Estimates from a network trained on simulations for possibly hypothetical materials (not first-principles results).

Zn47FeSn16O16 in Cm by ML-r²SCAN -> formation energy -0.52 eV per atom
Al-Hf-Si-O-N glass (cation ratio Al:Hf:Si = 36:33:31, N/(N+O) = 0.85) by ML-r²SCAN (remark: a learned potential made the glass) -> static dielectric constant 14.5
amorphous In43Sb39Mg18 oxide by ML-r²SCAN+rVV10 (remark: a learned potential made the glass) -> Young's modulus 108 GPa
Ga₀.₈₁₂₅Al₀.₁₈₇₅P/In₀.₄₃₇₅Al₀.₅₆₂₅Sb heterostructure (substrate: GaSb(001)) by ML-HSE06 + spin-orbit coupling (remark: this method failed a lab check) -> hole barrier from the first layer into the second -0.43 eV
cubic KCl(110)/cubic SrTiO₃(100) heterointerface by ML-r²SCAN+rVV10 with HSE06 band edges -> valence offset (film less substrate) -0.49 eV
Co(0001)/LiGaO₂(010) by ML-r²SCAN+rVV10 with HSE06 band edges -> electron barrier 1.53 eV
MgBeSe₂ (magnesium beryllium selenide) in #122, yttrium dopant on a beryllium site (YBe), optimal growth conditions for forming the defect by ML-r²SCAN with HSE06 band edges (remark: further charges may be stable) -> formation energy with Fermi level in mid gap 1.50 eV
Sb(0001)/OsO₂(110) by ML-r²SCAN+rVV10 (remark: this method failed a lab check) -> work of separation 1.28 J/m²